Estimates from a network trained on simulations for real and hypothetical materials (not first-principles results).

CaZr2B2Se8 [C2221], N incorporated on the Se sublattice, in the growth that favours it most by ML-r²SCAN+rVV10 with HSE06 band edges (remark: further charges may be stable) => energy of defect formation with the Fermi level at the gap centre 2.12 eV
Rb2CdCl4 [I4/mmm], interstitial H, in the growth that favours it most by ML-r²SCAN+rVV10 with HSE06 band edges (remark: further charges may be stable) => energy of defect formation with the Fermi level at the gap centre 1.30 eV
C6H4B2N2SeCl6 [C2/c], Al incorporated on the C sublattice by an ML model of the study of a defect (r²SCAN+rVV10, against HSE06's band edges) (remark: further charges may be stable) => defect formation energy for a midgap Fermi level, minimized over the allowed atomic chemical potentials 4.56 eV
RbScTe2 [P63/mmc], Sc vacancy defect, in the growth that favours it most by ML-r²SCAN+rVV10 with HSE06 band edges (remark: further charges may be stable) => energy of defect formation with the Fermi level at the gap centre 1.42 eV
Cu4Si4As4SeS3 [R3m], interstitial N by an ML model of the study of a defect (r²SCAN, against HSE06's band edges) (remark: further charges may be stable) => defect formation energy for a midgap Fermi level, minimized over the allowed atomic chemical potentials 3.45 eV
Cu3ScIr2O6 [P63/mcm], At incorporated on the O sublattice, in the growth that favours it most by ML-r²SCAN with HSE06 band edges (remark: further charges may be stable) => energy of defect formation with the Fermi level at the gap centre 3.95 eV
LaO2 [Pa-3], Zr incorporated on the La sublattice by an ML model of the study of a defect (r²SCAN+rVV10, against HSE06's band edges, with one trapped carrier's self-interaction removed) (remark: further charges may be stable) => defect formation energy for a midgap Fermi level, minimized over the allowed atomic chemical potentials 0.75 eV
AlPO4 [P3121], F incorporated on the O sublattice, in the growth that favours it most by ML-r²SCAN with HSE06 band edges (remark: further charges may be stable) => energy of defect formation with the Fermi level at the gap centre 1.47 eV